Rough figures, taken from calculations and perturbed at random

## bulk 2H-WSe2, Fe on interstitial sites, q = +1, unpaired electrons: 3
approximate r2SCAN results
migration barrier (within the (0 0 1) plane): 0.15 eV

## ZnTe (F-43m), Mn in interstitial configuration carrying total charge +1, zinc-blende, unpaired electrons: 4
approximate HSE06 results
long-range migration barrier (in all three dimensions): 0.22 eV

## ZnO (P63mc), In migration by the interstitial mechanism, wurtzite, charge +3
approximate HSE06 results
remark: r2SCAN's barrier changed by +0.34 eV from the smaller supercell to the larger, so it may not be converged in the cell's size
migration barrier (within the (0 0 1) plane): 1.54 eV

## garnet Y3Al5O12, K(i) in charge state +1
approximate HSE06 results
remark: 1 of the search's elastic bands or relaxations gave no result, which could hide a lower path
hopping barrier for long-range diffusion (in all three dimensions): 1.37 eV

## bixbyite Y2O3, Mo_i^+2, unpaired electrons: 2
approximate HSE06 results
remark: If the spin changes on the way, to 4 unpaired electrons, the barrier in r2SCAN could be as low as 2.21 eV; If the spin changes on the way, to 4 unpaired electrons, the barrier in HSE06 could be as low as 2.28 eV
diffusion barrier (in all three dimensions): 2.43 eV

## zinc-blende AlAs, substitutional La on the Al sublattice diffusing with a Al vacancy [-3]
approximate HSE06 results
migration barrier (in all three dimensions): 2.86 eV

## SiC (P63mc), Pd migration by the interstitial mechanism, 4H, charge 0
approximate HSE06 results
activation energy for migration (within the (0 0 1) plane): 0.67 eV

## SiGe, ordered as zinc blende (the real alloy is random), P(i), q = -1
approximate r2SCAN results
kinetic barrier to long-range diffusion (in all three dimensions): 0.56 eV